Predictions of a model fitted to DFT for known or invented materials

ML-r²SCAN run on tetragonal ZrPd₅In₂ (I4/mmm) finished: colour CIELAB (L*) = 80.1
ML-r²SCAN run on tetragonal CaPt₄Sn₂ (P4₂/mnm) finished: colour CIELAB (L*) = 79.5
ML-r²SCAN run on tetragonal MgScAl₅Cd₅ (I4/mmm) finished: colour CIELAB (L*) = 88.4
ML-r²SCAN run on orthorhombic ZrSc₂Ga₁₆Cu₆ (Imm2) finished: colour CIELAB (L*) = 84.7
ML-r²SCAN run on cubic Ti₃TaC₄ (Pm3̄m) finished: colour CIELAB (L*) = 71.6
ML-r²SCAN run on tetragonal RhNi₂Pd (P422) finished: colour CIELAB (L*) = 87.2
ML-r²SCAN+rVV10 run on Si6InSe5 (C2/m) finished: colour CIELAB (L*) = 65.8
ML-r²SCAN run on orthorhombic Y₈Al₆ZnNi₄Ir₂ (Cmm2) finished: colour CIELAB (L*) = 77.5
ML-r²SCAN run on HfRh2Al2 (P-3m1) finished: colour CIELAB (L*) = 74.5
ML-r²SCAN run on Ni6ZnAl (R-3) finished: colour CIELAB (L*) = 84.7
ML-r²SCAN run on trigonal YScAg₂Sn₂ (P3m1) finished: colour CIELAB (L*) = 78.4
ML-r²SCAN run on hexagonal Sc₂₄TiAs₈Ru₃ (P6̄2m) finished: colour CIELAB (L*) = 71.7